Estimates for ideal, clean interfaces

[surrogate r2SCAN+rVV10] W(111) (Im-3m)/orthorhombic La3TaO7(110) junction (remark: this method failed a lab check: work of separation): work per unit area to separate the interface into two free surfaces = 2.05 J/m²
[surrogate r2SCAN+rVV10] interface between Ag(001) and ZrC(110) (remark: this method has passed no lab check, and failed one on pairs that react): reversible work per unit area to separate the interface into two free surfaces = 2.26 J/m²
[surrogate r2SCAN+rVV10] tetragonal Ni3P(101)/hexagonal C(0001) junction: work per unit area to separate the interface into two free surfaces = 0.64 J/m²
[surrogate r2SCAN+rVV10] Pm-3n W(100) on Pm-3m VTc(111): work per unit area to separate the interface into two free surfaces = 5.98 J/m²